Estimates, from a fitted model

compound | ML-estimated formation enthalpy [eV/atom]
BrCl2Rb, -1.22
Rb2ScI5, -1.57
K7Cd6AgO10, -1.34
MgMnF6, -3.03
MgCr, 0.12
Ba2Zr2ScGaO9, -3.44
B4Ru3, -0.33
SnBF5, -2.72